Approximate values from a learned model for possibly hypothetical materials:

ML-r2SCAN run on CrW2O9 (Pnma) finished: ε_∞ = 4.9
ML-r2SCAN+rVV10 run on Cu(111) on VB(111) (CrB structure) (remark: this method failed a lab check) finished: work of separation W_sep = 3.8 J m-2
ML-r2SCAN run on VIr2 (Pnma) finished: ρ(300 K) = 38 μΩ·cm
ML-r2SCAN run on La2Ta7AgP3 (R-3m) finished: elastic shear modulus = 62 GPa
ML-r2SCAN run on Ca in Ir at 550 K finished: grain boundary segregation free energy = -1.5 eV
ML-r2SCAN run on KGaAs2O7 (P-1) finished: low-frequency dielectric constant = 9
ML-r2SCAN run on Tb3CuTeS7 (C2/c), (010) surface (remark: 4f levels left out) finished: valence band maximum below the vacuum level = 5.4 eV
ML-r2SCAN run on NbAl4CrOs6 (P-6c2) finished: predicted E_gap = 0.0 eV
ML-HSE06 + spin-orbit coupling run on junction between In0.1875Ga0.8125As and ZnS0.6875Se0.0625Te0.25, strained to GaAs (001) (remark: this method failed a lab check) finished: E_c(second layer) - E_c(first layer) = 0.4 eV
an ML model of the study of a defect (r2SCAN, against HSE06's band edges, with one trapped carrier's self-interaction removed) run on Pd4V2O9 (P2_1), W_V center (remark: further charges may be stable) finished: ΔH_f of the defect at E_F = E_VBM + E_g/2 in its most favorable growth limit = 0.5 eV
ML-r2SCAN run on YbAgGe (P-62m) finished: orientation-averaged linear expansion coefficient α(300 K) = 15 ×10⁻⁶ K⁻¹
ML-HSE06 + spin-orbit coupling run on junction between In0.3125Ga0.6875As and In0.75Ga0.25As0.1875P0.8125, strained to Ge (110) (remark: this method failed a lab check) finished: E_c(second layer) - E_c(first layer) = 0.1 eV
ML-HSE06 run on yttrium scandate (Ibca), Fe_Y center (remark: further charges may be stable) finished: (0/-) charge transition level above the VBM = 3.1 eV
ML-r2SCAN+rVV10 with HSE06 band edges run on K(110) on top of wurtzite-structured BeO(10−10) finished: electron Schottky barrier = 3.5 eV
ML-r2SCAN run on Ba2AgScO6 (Fm-3m), calculated at 300 K finished: isotope-pure lattice thermal conductivity (LTC) = 7 W/m-K
ML-HSE06 + spin-orbit coupling run on junction between In0.125Al0.875As0.5P0.5 and Hg0.25Zn0.75Te, strained to ZnTe (001) (remark: this method failed a lab check) finished: E_v(first layer) - E_v(second layer) = -0.4 eV